These calculated values have been blurred a little, so none is exact.

For a MgI2/Mo0.5W0.5Se2 heterobilayer (remark: this method failed a lab check: barrier for holes), the valence band step from MgI2 to Mo0.5W0.5Se2 at the approximate r2SCAN+rVV10 with HSE06 band edges level of theory is about 1.36 eV.
The predicted valence band step from Mo0.5W0.5Se2 to MoSe2 for a Mo0.5W0.5Se2/MoSe2 heterobilayer (remark: this method failed a lab check: barrier for holes), using approximate r2SCAN+rVV10 with HSE06 band edges, is about 0.10 eV.
In this work, the valence band step from LaOBr to MoSeTe for a LaOBr/MoSeTe heterobilayer (remark: this method failed a lab check: barrier for holes) at the approximate r2SCAN+rVV10 with HSE06 band edges level is about 2.98 eV.
Our approximate r2SCAN+rVV10 with HSE06 band edges estimate of the valence band step from MoTe2 to PtSeS for a MoTe2/PtSeS heterobilayer (remark: this method failed a lab check: barrier for holes) is -1.71 eV.
Question: For a MgAl2Se4/SnS heterobilayer (remark: this method failed a lab check: barrier for holes), what is the valence band step from MgAl2Se4 to SnS in approximate r2SCAN+rVV10 with HSE06 band edges? Answer: about 0.57 eV.
Q: What is the approximate r2SCAN+rVV10 with HSE06 band edges valence band step from In2Se3-oct to PtTe2 for In2Se3-oct on PtTe2 (remark: unreliable, as it has next to no gap; this method failed a lab check: barrier for holes)? A: 2.40 eV.
The approximate r2SCAN+rVV10 with HSE06 band edges valence band step from MoSeTe to WS2 for MoSeTe on WS2 (remark: this method failed a lab check: barrier for holes) is -0.8 eV.
Checked the approximate r2SCAN+rVV10 with HSE06 band edges valence band step from PtTeSe to HfS2 for a PtTeSe/HfS2 heterobilayer (remark: this method failed a lab check: barrier for holes) and got -1.61 eV.
The valence band step from WTeSe to Mo0.5W0.5Te2 that approximate r2SCAN+rVV10 with HSE06 band edges assigns to a WTeSe/Mo0.5W0.5Te2 heterobilayer (remark: this method failed a lab check: barrier for holes) is 0.6 eV.
For reference, the approximate r2SCAN+rVV10 with HSE06 band edges valence band step from Mo0.75W0.25Te2 to PbI2 for a Mo0.75W0.25Te2/PbI2 heterobilayer (remark: this method failed a lab check: barrier for holes) is about -1.65 eV.
This section concerns an In2Se3-oct/GaSe heterobilayer (remark: this method failed a lab check: barrier for holes), whose valence band step from In2Se3-oct to GaSe in approximate r2SCAN+rVV10 with HSE06 band edges is about 0.91 eV.
Our approximate r2SCAN+rVV10 with HSE06 band edges estimate of the valence band step from WSeS to phosphorene for WSeS on phosphorene (remark: this method failed a lab check: barrier for holes) is 0.41 eV.
